Estimates, from a fitted model

The ML-estimated atomic volume Ω of PaBr3 at room temperature is 32.7 Å³.